Surrogate-model predictions

Calculations on O_C-Sb_C in 4H-carborundum with ML-predicted DFT-HSE06 (remark: shallow levels aren't counted) yield an E(1+/3+) - E_VBM of 1.28 eV.
Calculations on Al_Ga-Mo_Ga in gallium mononitride with ML-DFT-HSE06 (remark: shallow levels aren't counted) yield an E(0/1+) - E_VBM of 2.48 eV.
With surrogate DFT-HSE06, we obtain for Sr on Al's site next to Ti on Al's site in wurtzite AlN [P63mc] (remark: shallow levels aren't counted) an E(1+/2+) - E_VBM of 0.31 eV.
With ML-predicted DFT-HSE06, we obtain for Sb on Ge's site next to W on Ge's site in rutile GeO2 [P42/mnm] (remark: shallow levels aren't counted) an E(1+/2+) - E_VBM of 2.86 eV.
With surrogate DFT-HSE06, we obtain for Na on La's site next to Y on La's site in hexagonal La2O3 [P-3m1] (remark: shallow levels aren't counted) an E(2-/0) - E_VBM of 1.21 eV.
With surrogate DFT-HSE06, we obtain for Sb_Ge-Na_i in germanium (remark: shallow levels aren't counted) an E(0/2+) - E_VBM of 0.62 eV.
With ML-predicted DFT-HSE06, we obtain for Cd on Zn's site next to Nb on Zn's site in wurtzite ZnO [P63mc] (remark: shallow levels aren't counted) an E(2+/3+) - E_VBM of 1.5 eV.
Calculations on Sb_Zr-Sc_Hf in hafnium zirconate [Pc] (an ordered alloy) with ML-DFT-HSE06 (remark: shallow levels aren't counted) yield an E(2-/0) - E_VBM of 4.06 eV.
Calculations on C on O's site next to interstitial vanadium (V, which isn't a vacancy) in monoclinic ZrO2 [P21/c] with estimated DFT-HSE06 (remark: shallow levels aren't counted) yield an E(3+/5+) - E_VBM of 2.29 eV.
With surrogate DFT-HSE06, we obtain for Cl_i-F_i in cubic diamond (carbon) (remark: shallow levels aren't counted) an E(1-/0) - E_VBM of 4.14 eV.
Calculations on F_O-P_Be in wurtzite beryllium monoxide [P63mc] with surrogate DFT-HSE06 (remark: shallow levels aren't counted) yield an E(2+/4+) - E_VBM of 2.19 eV.
With ML-DFT-HSE06, we obtain for a defect pair of a boron-on-germanium substitution and a vanadium-on-silicon substitution in zinc blende SiGe (an ordered alloy) (remark: shallow levels aren't counted) an E(1-/0) - E_VBM of 0.44 eV.
With ML-DFT-HSE06, we obtain for Pd_Si-Pd_Si in elemental silicon (remark: shallow levels aren't counted) an E(2-/1-) - E_VBM of 1.06 eV.
With ML-DFT-HSE06, we obtain for Ca_Ga-Mg_Ga in monoclinic gallium sesquioxide (remark: shallow levels aren't counted) an E(2-/1-) - E_VBM of 1.47 eV.
Calculations on a defect pair of a gallium-on-indium substitution and interstitial vanadium in indium monophosphide with estimated DFT-HSE06 (remark: shallow levels aren't counted) yield an E(2+/3+) - E_VBM of 0.38 eV.
Calculations on In_Si-Si_Hf in hafnon (hafnium(IV) silicate) with surrogate DFT-HSE06 (remark: shallow levels aren't counted) yield an E(3-/2-) - E_VBM of 5.85 eV.
With surrogate DFT-HSE06, we obtain for Nb on Sn's site next to P on O's site in rutile SnO2 [P42/mnm] (remark: shallow levels aren't counted) an E(2+/4+) - E_VBM of 1.21 eV.
Calculations on N_O-Na_i in monoclinic hafnium(IV) oxide [P21/c] with surrogate DFT-HSE06 (remark: shallow levels aren't counted) yield an E(2-/0) - E_VBM of 5.68 eV.
With ML-predicted DFT-HSE06, we obtain for B_Sr-Ga_Sr in tetragonal strontium titanium trioxide (remark: shallow levels aren't counted) an E(2+/3+) - E_VBM of 0.33 eV.
Calculations on Vac_N-Co_i in sinoite (disilicon dinitride oxide) with ML-estimated DFT-HSE06 (remark: shallow levels aren't counted) yield an E(1+/2+) - E_VBM of 1.25 eV.
Calculations on Fe_i-N_i in magnesium monoxide with ML-predicted DFT-HSE06 (remark: shallow levels aren't counted) yield an E(3+/4+) - E_VBM of 0.41 eV.
Calculations on F_O-P_O in alpha-quartz silicon(IV) oxide [P3221] with surrogate DFT-HSE06 (remark: shallow levels aren't counted) yield an E(1+/2+) - E_VBM of 1.61 eV.
Calculations on Sb on Ga's site next to interstitial Cu in zinc-blende GaAs [F-43m] with estimated DFT-HSE06 (remark: shallow levels aren't counted) yield an E(1+/3+) - E_VBM of 0.61 eV.
Calculations on Na_W-F_i in 2H-tungsten(IV) selenide with ML-predicted DFT-HSE06 (remark: shallow levels aren't counted) yield an E(2-/1-) - E_VBM of 0.61 eV.